Rough figures, taken from calculations and perturbed at random.

System: the InxGa1−xP (x = 0.125)–In0.125Al0.125Ga0.75P heterointerface grown on GaP(110); functional: approximate HSE06 + SOC; electron barrier from the first layer into the second: about 0.1 eV.
For the Si1−xGex (x = 0.03125)–Si1−xGex (x = 0.75) heterointerface grown on Si0.25Ge0.75(001), the electron barrier from the first layer into the second at the approximate HSE06 + SOC level of theory is 0.7 eV.
Density functional theory with approximate HSE06 + SOC puts the electron barrier from the first layer into the second for the In0.5625Ga0.4375As0.8125Sb0.1875–Al0.625Ga0.375As0.75Sb0.25 heterointerface grown on InP(001) at about 0.78 eV.
For the electron barrier from the first layer into the second of the AlxGa1−xAs (x = 0.375)–AlAs heterointerface grown on GaAs(001), approximate HSE06 + SOC yields about -0.2 eV.
Approximate HSE06 + SOC electron barrier from the first layer into the second for the Ge1−xSnx (x = 0.0625)–ZnSe heterointerface grown on GaAs(110) (remark: this method failed a lab check: barrier for electrons): about -0.08 eV.
In this work, the electron barrier from the first layer into the second for InAs/AlAs0.5Sb0.5 on In0.6875Ga0.3125As(110) at the approximate HSE06 + SOC level is 1.06 eV.
The electron barrier from the first layer into the second obtained with approximate HSE06 + SOC for the InxAl1−xSb (x = 0.25)–InAs heterointerface grown on InAs(001) is -1.29 eV.
The value we adopt for the approximate HSE06 + SOC electron barrier from the first layer into the second of the HgxZn1−xSe (x = 0.3125)–CdxMg1−xS (x = 0.4375) heterointerface grown on InP(001) is about 0.71 eV.
Approximate HSE06 + SOC electron barrier from the first layer into the second for GaAs0.0625P0.9375/GaAs0.25P0.75 on Al0.25Ga0.75P(001): about -0.06 eV.
Method: approximate HSE06 + SOC; property: electron barrier from the first layer into the second; structure: the AlxGa1−xAs (x = 0.8125)–InxGa1−xAs (x = 0.0625) heterointerface grown on Al0.75Ga0.25As(001); value: -0.2 eV.
In the case of the HgxZn1−xS (x = 0.625)–MgS heterointerface grown on ZnSe(001), the electron barrier from the first layer into the second from approximate HSE06 + SOC is about 2.12 eV.
For the electron barrier from the first layer into the second of the GaAs1−xPx (x = 0.875)–AlP heterointerface grown on Al0.625Ga0.375P(001), approximate HSE06 + SOC yields -0.50 eV.
Method: approximate HSE06 + SOC; property: electron barrier from the first layer into the second; structure: the Ge1−xSnx (x = 0.0625)–Si1−xGex (x = 0.84375) heterointerface grown on Ge(001); value: 0.02 eV.
The table lists the approximate HSE06 + SOC electron barrier from the first layer into the second for the AlxGa1−xN (x = 0.625)–InxAl1−xN (x = 0.1875) heterointerface grown on GaN(0001) as -0.1 eV.
The approximate HSE06 + SOC data give the electron barrier from the first layer into the second for the AlSb–InAs0.125P0.5Sb0.375 heterointerface grown on InAs(001) as about -0.88 eV.
The approximate dielectric-dependent hybrid + SOC number for the electron barrier from the first layer into the second of β-Al0.75In0.25GaO3/β-Al0.25Ga1.75O3 on β-Al0.25In0.25Ga1.5O3(−201) is -0.22 eV.
